| Compound | Space group | System | Functional | Result |
|---|---|---|---|---|
| Th2Np2H7 | Fd-3m | - | ML-DFT-r2SCAN | D(E_F) 0.315 per eV per atom |
| Y₆BSe₅ | C2/m, no. 12 | - | ML-DFT-r2SCAN | single-crystal elastic constant C11 143 GPa |
| BaSc2NiO5 | Immm | - | ML-r2SCAN+U | total magnetic moment per atom 0.000 μB per atom |
| Cs₂K₄Be₂O₅ | C2/m, no. 12 | - | ML-DFT-r2SCAN | conduction-band density-of-states effective mass 0.46 m₀ |
| Cs₂Mg₂Te₃ | C2/m, no. 12 | - | ML-r2SCAN+rVV10 | total magnetic moment per atom 0.000 μB per atom |
| Sr₂₁NbTl₇Hg₁₄Ru₃ | P4/mmm, no. 123 | - | ML-DFT-r2SCAN | energy gain of the FM state over the most stable alternative spin configuration -6 meV per magnetic atom |
| SrIrRhSi₂ | I-4m2, no. 119 | - | ML-DFT-r2SCAN | single-crystal elastic constant C12 91 GPa |
| SrLuIO6 | P-31c | - | ML-DFT-r2SCAN | vibrational free energy at 100 K 64.0 meV/atom |
| Nd₃InGa₂As₂O₁₄ | P-1, no. 2 | - | ML-DFT-r2SCAN | phonon cutoff frequency 801 cm-1 |
| rhombohedral Bi(01-15)/C15 YRh₂(111) interface | - | - | ML-r2SCAN+rVV10 | minimum distance across the interface d_min 2.70 Å |
| La₂Rh₃Al₄Si₂ | Cmmm, no. 65 | - | ML-DFT-r2SCAN | Im ε_inter at ħω = 1 eV 30.6 |
| Mg2Cd3Se5 | I-4m2 | As on Se's site | ML-r2SCAN+rVV10, against HSE06's band edges | distance of the deepest charge transition level from the closer band edge 0.98 eV |
| Ti₂BaO₄ | Fdd2, no. 43 | - | ML-r2SCAN+U and HSE06 | normal-incidence reflectance below the band gap 0.139 |
| cubic CdSe(110)/hexagonal Ho(10-11) interface | - | - | ML-r2SCAN+rVV10 | minimum distance across the interface d_min 2.72 Å |
| Mg₄ZrTiIr₁₈ | P-43n, no. 218 | - | ML-DFT-r2SCAN | Im ε_inter at ħω = 0.5 eV 129 |
| ThMg₇W₂N₁₀ | Pmn2₁, no. 31 | - | ML-DFT-r2SCAN | maximum effective transverse piezoelectric coefficient e_31,f 1.11 C/m² |